Q: What does ML-r2SCAN give for a (01-11)-oriented surface of Ca3ZnPo2 (space group P-3m1)?
A: The surface energy γ is 0.40 J m⁻².

Q: What does ML-r2SCAN+rVV10 give for GaTe3Cl4 (space group P1)?
A: The shear elastic modulus is 4.9 GPa.

Task: estimate the ML-r2SCAN result for a (11-2)-oriented surface of WMo2MnC2 (space group Pc).
Answer: ΔE_H* (r2SCAN) -0.89 eV

Q: What does ML-r2SCAN give for the (10-14) surface of YHN2 (space group R-3m)?
A: The ΔE_F* (r2SCAN) is -0.58 eV.

Q: What does ML-r2SCAN give for amorphous Si74La26 oxynitride with 16% N (remark: a learned potential made the glass)?
A: The dielectric constant κ (static) is 9.8.

Task: estimate the ML-r2SCAN result for Sc2TeS2 (space group Pnma) (temperature: 300).
Answer: κL (avg., isotopically pure, 300 K, r2SCAN-BTE) 2.62 W m⁻¹ K⁻¹

Task: estimate the ML-r2SCAN result for a (10-14)-oriented surface of Cs2Dy2SeS3 (space group R-3m) (remark: 4f levels left out).
Answer: ionisation energy 4.44 eV

Q: What does ML-r2SCAN+rVV10 give for amorphous Ge20Se63Li17 (remark: a learned potential made the glass)?
A: The E is 19.4 GPa.

Q: What does ML-r2SCAN give for NbAl3 deposited on H-terminated diamond (110)?
A: The interfacial energy is 0.95 J m⁻².

Task: estimate the ML-r2SCAN result for Se2CrGe (space group Pmmn).
Answer: ΔEf -0.46 eV/atom

Task: estimate the ML-r2SCAN result for Ir with Li in solid solution (800 K).
Answer: free energy of grain boundary segregation -0.35 eV

Task: estimate the ML-r2SCAN+rVV10 result for the hexagonal Zr (0001)/orthorhombic AlGaN2 (110) [wurtzite (10-10)] interface (remark: this method failed a lab check).
Answer: interface separation energy 3.43 J m⁻²

Q: What does ML-r2SCAN+rVV10 give for SnSe2 monolayer contacted by Au (111)?
A: The work per unit area to rigidly separate the interface is 0.79 J m⁻².

Task: estimate the ML-r2SCAN with HSE06 band edges result for Hf2Ga3 deposited on 6H-SiC (0001) (remark: this method failed a lab check).
Answer: Ec − EF at the interface 0.74 eV

Task: estimate the ML-r2SCAN+rVV10 result for the Ag (111)/TaC (001) (rock salt structure) interface (remark: this method failed a lab check).
Answer: work of interfacial separation per unit area 1.69 J m⁻²

Task: estimate the ML-r2SCAN+U result for Tl5V5Cr3O19 (space group P21).
Answer: effective hole mass 13.5 m_e

Q: What does ML-r2SCAN+rVV10 with HSE06 band edges give for P63/mmc Ta2GaC(0001) on Pmc21 AlInN2(010) [wurtzite (10-10)] (remark: this method failed a lab check)?
A: The Ec − EF at the interface is 0.41 eV.

Q: What does ML-r2SCAN+rVV10 give for the tetragonal SnO (001)/cubic HfW2 (110) interface (remark: this method failed a lab check)?
A: The interface separation energy is 2.13 J m⁻².

Q: What does ML-HSE06 give for W3As4Se2 (space group P3m1)?
A: The estimated bandgap energy is 1.02 eV.

Task: estimate the ML-r2SCAN result for PtBi on AlGaSb2(110).
Answer: interfacial energy 0.16 J m⁻²

Q: What does ML-HSE06+SOC give for the interface of GaSb with Al0.9375In0.0625As on GaAs(001) (remark: this method failed a lab check)?
A: The ΔEv (GaSb relative to In0.0625Al0.9375As) is 1.67 eV.

Q: What does ML-r2SCAN with HSE06's shift give for a-Ti0.5Si0.27Al0.23O1.885 (remark: a learned potential made the glass; this method failed a lab check)?
A: The estimated Tauc gap energy ET is 4.30 eV.

Task: estimate the ML-HSE06+SOC result for the interface of Cd0.9375Zn0.0625Se with In0.4375Al0.5625As0.5Sb0.5 on Zn0.125Cd0.875Se(001) (remark: this method failed a lab check).
Answer: ΔEc (In0.4375Al0.5625As0.5Sb0.5 relative to Zn0.0625Cd0.9375Se) 0.82 eV

Q: What does ML-r2SCAN with HSE06's shift give for a-BSiOxNy (B:Si = 60:40, O:N = 72:28) (remark: a learned potential made the glass; this method failed a lab check)?
A: The estimated Tauc gap energy ET is 5.40 eV.